Machine-learning estimates, not calculations

| Compound | Symmetry | Case | Method | Remark | Result |
|---|---|---|---|---|---|
| β-Ga2O3 | - | complex of the Zn-on-Ga substitution and the Te_O substitutional defect at nearest-neighbour separation | surrogate HSE06 | shallow levels aren't counted | transition level above valence band (+5/+3) 1.01 eV |
| rutile GeO2 | - | Mo at a Ge site paired with S replacing an O atom | surrogate HSE06 | shallow levels aren't counted | energy of the +2/+1 transition above the valence band top 2.22 eV |
| litharge-type SnO | - | Ge on Sn's site next to In on Sn's site | ML-estimated HSE06 | shallow levels aren't counted | E(0/-1) − E_VBM 0.08 eV |
| α-Al2O3 | - | substitutional Cd on the Al sublattice paired with P replacing an Al atom | ML-predicted HSE06 | shallow levels aren't counted | (-1/-3) level measured from the valence band maximum 6.44 eV |
| monoclinic ZrO2 | - | Nb_Zr-Ta_Zr complex | estimated HSE06 | shallow levels aren't counted | transition level above valence band (+2/+1) 3.63 eV |
| diamond cubic Si | - | Co_i interstitial next to a Na_i interstitial | surrogate HSE06 | shallow levels aren't counted | transition level above valence band (+2/+1) 0.71 eV |
| 4H-SiC | - | Hf_Si-Cr_i complex | ML-HSE06 | shallow levels aren't counted | ε(+2/+1) above the valence band maximum 1.02 eV |
| rutile TiO2 | - | Cu at a site normally held by Ti directly beside Mg occupying one Ti site | ML-predicted HSE06 | shallow levels aren't counted | transition level above valence band (0/-1) 0.46 eV |
| rock-salt MgO | - | H atom at an interstitial site beside Y substituting for Mg | surrogate HSE06 | shallow levels aren't counted | +2/0 ionization level above the VBM 4.11 eV |
| C-type Y2O3 | - | complex of C replacing an O atom and a Lu atom occupying an Y site | ML-estimated HSE06 | shallow levels aren't counted | (+2/+1) level measured from the valence band maximum 2.97 eV |
| zinc-blende ZnS | F-43m | nearest-neighbor pair of a Li_i interstitial and a Cd_Zn substitution | ML-estimated HSE06 | shallow levels aren't counted | E(+1/-1) − E_VBM 3.1 eV |
| monoclinic HfO2 | - | first-neighbour pair formed by the W_Hf substitutional defect and C occupying one O site | ML-estimated HSE06 | shallow levels aren't counted | ε(+8/+6) referenced to the valence band edge 1.33 eV |
| zircon, ZrSiO4 | - | Ta occupying one Zr site with S occupying one O site as its nearest neighbour | ML-predicted HSE06 | shallow levels aren't counted | +3/+1 charge-state transition energy above the VBM 1.25 eV |
| wurtzite BeO | P63mc | Na_i interstitial beside a lithium atom occupying a beryllium site | estimated HSE06 | shallow levels aren't counted | ε(0/-2) referenced to the valence band edge 9.02 eV |
| wurtzite ZnO | - | Si on Zn's site next to interstitial Mn | ML-estimated HSE06 | shallow levels aren't counted | transition level above valence band (+3/+2) 1.02 eV |
| zinc-blende GaAs | - | interstitial F next to interstitial F | ML-HSE06 | shallow levels aren't counted | energy of the 0/-2 transition above the valence band top 0.77 eV |
| Hf0.5Zr0.5O2 in hafnia's polar orthorhombic form, with Hf and Zr in alternate (001) planes | - | nearest-neighbour pair of W on the Zr sublattice and substitutional N on the O site | ML-HSE06 | shallow levels aren't counted | -2/-3 charge-state transition energy above the VBM 5.18 eV |
| α-quartz SiO2 | - | Be at a site normally held by Si paired with Ga on the Si sublattice at nearest-neighbour distance | ML-estimated HSE06 | shallow levels aren't counted | thermodynamic +1/0 level above the valence band 0.27 eV |
| HfSiO4 | I41/amd | P on Si's site next to interstitial Mn | ML-HSE06 | shallow levels aren't counted | +3/+2 level, VBM-referenced 2.54 eV |
| bulk 2H-MoS2 | - | single Ni interstitial and Cl substituting for S on neighbouring sites | surrogate HSE06 | shallow levels aren't counted | thermodynamic charge transition level (0/-1) from the valence band 1.43 eV |
| bulk 2H-WS2 | - | Mg_W-N_S complex | ML-estimated HSE06 | shallow levels aren't counted | -2/-3 ionization level above the VBM 1.22 eV |
| bixbyite In2O3 | Ia-3 | complex of Be substituting for In and interstitial Fe | ML-predicted HSE06 | shallow levels aren't counted | ε(+3/+2) referenced to the valence band edge 0.55 eV |
| zinc-blende InP | - | Be on In's site next to C on P's site | ML-predicted HSE06 | shallow levels aren't counted | thermodynamic charge transition level (+2/+1) from the valence band 0.24 eV |
| zinc-blende CdTe | - | nearest-neighbour configuration of Co at an interstitial site and Na at a site normally held by Cd | surrogate HSE06 | shallow levels aren't counted | location of ε(+1/0) above the valence band edge 0.53 eV |
| rhombohedral LaAlO3 | - | nearest-neighbour pair of substitutional Fe on the La site and a vacancy on the O sublattice | surrogate HSE06 | shallow levels aren't counted | E(0/-1) − E_VBM 4.09 eV |
| c-BN | - | C_N-Ga_B complex | ML-predicted HSE06 | shallow levels aren't counted | position of the +1/0 level above the VBM 0.57 eV |
| germanium | - | nearest-neighbor pair of a fluorine atom at an interstitial site and tin in place of one germanium atom | estimated HSE06 | shallow levels aren't counted | transition level above valence band (+1/-1) 0.12 eV |
| wurtzite GaN | - | substitutional Li on the Ga site and the Nb-on-Ga substitution on neighbouring sites | estimated HSE06 | shallow levels aren't counted | transition level above valence band (+1/0) 0.36 eV |
| cuprite Cu2O | - | complex of a C_O substitution and scandium on the copper site | estimated HSE06 | shallow levels aren't counted | +1/0 ionization level above the VBM 0.84 eV |
| β-Si3N4 | - | Mg on Si's site next to Zr on Si's site | ML-HSE06 | shallow levels aren't counted | energy of the -1/-2 transition above the valence band top 1.52 eV |
| zinc-blende AlAs | - | F on As's site next to La on Al's site | estimated HSE06 | shallow levels aren't counted | +2/+1 thermodynamic level (from VBM) 0.85 eV |
| crystalline InGaZnO4, with Ga and Zn ordered in rows | - | Na_In-Zr_Ga complex | ML-predicted HSE06 | shallow levels aren't counted | location of ε(+1/0) above the valence band edge 0.32 eV |